Rough figures, taken from calculations and perturbed at random.

We report the approximate r2SCAN E(+1/0) - E$_{VBM}$ for the Ta-Al pair (Ta$_{Hf}$–Al$_{Hf}$) in HfO$_{2}$ (Pca2$_{1}$, #29) as about 0.41 eV.
Checked the approximate HSE06 migration energy barrier along the [1 0 0] direction for vacancy-assisted diffusion of substitutional S on O sites in polar orthorhombic HfO$_{2}$ (Pca2$_{1}$, #29, neutral charge state) (remark: At the highest saddle the closed shell isn't the lowest electronic state) and got about 3.0 eV.
Approximate r2SCAN | vacancy-assisted diffusion of substitutional Ti on Ga sites in β-Ga$_{2}$O$_{3}$ (C2/m, #12, 2- charge state) | upper limit of the migration energy for three-dimensional diffusion | 3.8 eV
Evaluating the association energy (> 0 is attractive) for neutral defects for the vacancy-Ga pair (V$_{In}$–Ga$_{Zn}$) in InGaZnO$_{4}$ (P2/m, #10, an ordered alloy) (remark: Ga_Zn–v_In(0) can rearrange into a lower defect; Ga_Zn–v_In can rearrange into a lower defect; the host may rearrange around v_In(0)) with approximate HSE06 gives 2.1 eV.
The approximate r2SCAN per-defect segregation energy for the Ru (10$\bar{1}$4) GB with a vacancy at the compressed site is -2.5 eV.
What does approximate HSE06 give for the E(+1/-1) - E$_{VBM}$ of the Be-Be pair (Be$_{Al}$–Be$_{Al}$) in AlN (remark: the host may rearrange around Be_Al–Be_Al(+1))? about 1.13 eV.
Modelling the vacancy-Sn pair (V$_{P}$–Sn$_{In}$) in InP with approximate HSE06, one finds that the metastable E$_{CBM}$ - E(+1/0) is 0.4 eV.
The approximate dielectric-dependent hybrid + spin-orbit coupling data give the barrier height for electrons going from β-Ga$_{2}$O$_{3}$ to β-Al$_{0.25}$Ga$_{1.75}$O$_{3}$ for β-Ga2O3/β-Al0.25Ga1.75O3 on β-Al0.75Ga1.25O3(001) as 0.10 eV.
System: the Y-W pair (Y$_{Zr}$–W$_{Hf}$) in HfZrO$_{4}$ (Pc, #7, an ordered alloy); functional: approximate PBE0; association energy (> 0 is attractive) for W$_{Hf}^{0}$ + Y$_{Zr}^{-1}$ -> (W$_{Hf}$-Y$_{Zr}$)$^{-1}$: about 0.52 eV.
The approximate HSE06 value of the migration barrier in the (0 0 1) plane for N migration by the interstitial mechanism in SiC (P63mc, 4H, charge -1) is about 2.94 eV.
